# Predictions of a model fitted to DFT for materials that may not exist (not first-principles results)

At the ML-r2SCAN+rVV10 level, monoclinic Na2Al2TeO3 (space group C2, monoclinic) shows a valence-band hole effective mass of 1.90 mₑ.
At the ML-r2SCAN level, Ba3Mg3Bi3SeIO9 (space group Cm) shows a valence-band hole effective mass of 1.55 mₑ.
At the ML-r2SCAN+rVV10 level, monoclinic C16Mg10N4 (space group C2, monoclinic) shows a valence-band hole effective mass of 1.70 mₑ.
According to ML-r2SCAN+rVV10, monoclinic K2Y2HfSe6 (space group Cm, monoclinic) has a valence-band hole effective mass of 0.66 mₑ.
At the ML-r2SCAN+rVV10 level, orthorhombic TlCuBiPdCl6 (space group Pnma, orthorhombic) shows a valence-band hole effective mass of 3.9 mₑ.
At the ML-r2SCAN+rVV10 level, C6H6N4NiO2 (space group P212121) shows a valence-band hole effective mass of 6.7 mₑ.
According to ML-r2SCAN, orthorhombic La2Lu2ZnCu3O10 (space group Cmc2_1, orthorhombic) has a valence-band hole effective mass of 1.07 mₑ.
At the ML-r2SCAN+rVV10 level, monoclinic TlHgCdCl5 (space group C2/c, monoclinic) shows a valence-band hole effective mass of 2.10 mₑ.
At the ML-r2SCAN+rVV10 level, C6H17Ti2N3O5Se2 (space group P21) shows a valence-band hole effective mass of 5.7 mₑ.
According to ML-r2SCAN+rVV10, triclinic C14Au7Cl2FNp2O3 (space group P-1, triclinic) has a valence-band hole effective mass of 6.2 mₑ.
According to ML-r2SCAN+rVV10, monoclinic Ba6Sb2AsN (space group P2_1/c, monoclinic) has a valence-band hole effective mass of 1.19 mₑ.
At the ML-r2SCAN+rVV10 level, H11C11BrN6 (space group Pna21) shows a valence-band hole effective mass of 6.4 mₑ.
According to ML-r2SCAN+rVV10, rhombohedral KCsTlBi (space group R3m, rhombohedral) has a valence-band hole effective mass of 1.05 mₑ.
At the ML-r2SCAN+U level, monoclinic ZnFe7Si4O16 (space group P2_1/c, monoclinic) shows a valence-band hole effective mass of 27.2 mₑ.
At the ML-r2SCAN level, Na4Sc3BiO8 (space group R-3m) shows a valence-band hole effective mass of 1.40 mₑ.
According to ML-r2SCAN+rVV10, triclinic Li2Ca2ScAlTe6 (space group P1, triclinic) has a valence-band hole effective mass of 0.61 mₑ.